These calculated values have been blurred a little, so none is exact

Formula; Symmetry; Case; Theory; Remark; Result
Y2O3; -; S_int, q = -2, bixbyite; approximate r2SCAN; In r2SCAN a form with the displaced host atom further from the guest, or the host further rearranged, lies up to 1.1 eV below the lowest compact form; activation energy for migration (in all three dimensions) 1.5 eV
HfZrO4; Pc; interstitial H atom with charge +1, ordered ferroelectric; approximate r2SCAN; -; migration barrier (within the (0 1 0) plane) 0.58 eV